These calculated values have been blurred a little, so none is exact

Task: estimate the approximate HSE06 result for a complex of a vacant Sc site and a H atom at an interstitial site in bixbyite Sc2O3.
Answer: binding energy (positive if they attract) (between neutral defects) 4.87 eV